Machine-learning estimates, not calculations

## hexagonal Sc5Si3 (10-10)/cubic Au (110)
ML-r²SCAN+rVV10 results
interfacial work of separation: 3.51 J m-2

## P63/mmc Ho(10-10) on P4/mmm CuAu(110)
ML-r²SCAN+rVV10 results
interfacial work of separation: 3.33 J m-2

## cubic BN (110)/monoclinic Cu2SiS3 (010)
ML-r²SCAN+rVV10 results
interfacial work of separation: 1.11 J m-2

## orthorhombic SiSe2 (110)/tetragonal ZnGa2Te4 (100)
ML-r²SCAN+rVV10 results
interfacial work of separation: 0.19 J m-2